{"compound": "Cs3K3HgF8", "space_group": "R-3m", "system": "K antisite on the Hg site (KHg)", "method": "ML-r2SCAN with HSE06 band edges", "remark": "further charges may be stable", "(+/0) defect level above the top of the valence band [eV]": 0.79}
{"compound": "Ti3InO", "space_group": "Cmcm", "system": "(130) surface", "method": "ML-r2SCAN", "workfunction [eV]": 3.91}
{"compound": "Im-3m Ta(110) on P-4m2 InGaSb2(100) [zincblende (110)]", "method": "ML-r2SCAN+rVV10 with HSE06 band edges", "remark": "this method failed a lab check", "φ_Bn [eV]": -0.17}
{"compound": "C10H8N6Se2Zn", "space_group": "Cmce", "system": "Si-for-N substitution (SiN)", "method": "ML-r2SCAN+rVV10 with HSE06 band edges", "remark": "further charges may be stable", "(+/0) defect level above the top of the valence band [eV]": 0.88}
{"compound": "La4Mg4Ag3W(100) slab", "space_group": "Amm2", "method": "ML-r2SCAN", "workfunction [eV]": 2.93}
{"compound": "LaNiGa2", "space_group": "C2/m", "method": "ML-r2SCAN", "intraband plasma frequency [eV]": 3.51}
{"compound": "InAlAs2(110) with a NbIr overlayer", "method": "ML-r2SCAN with HSE06 band edges", "remark": "this method failed a lab check", "φ_Bn [eV]": 0.44}
{"compound": "NaGdCr4S8(110) slab", "space_group": "Pmn2_1", "method": "ML-r2SCAN", "ionisation energy [eV]": 5.10}
{"compound": "rhombohedral As(0001)/cubic HoHg(110) stack", "method": "ML-r2SCAN+rVV10", "remark": "this method failed a lab check", "work of separation per unit area [J/m^2]": 1.54}
{"compound": "YMgSc8Mn2Zn7Sn", "space_group": "Aea2", "method": "ML-r2SCAN", "bulk modulus B [GPa]": 72}
{"compound": "Ce4Co3Si8Ni", "space_group": "Cmcm", "method": "ML-PBEsol", "bulk modulus B [GPa]": 128}
{"compound": "K4BeSeS2", "space_group": "P-1", "method": "ML-r2SCAN, quasi-harmonic to first order", "average linear CTE at room temperature (r2SCAN) [10⁻⁶/K]": 27.4}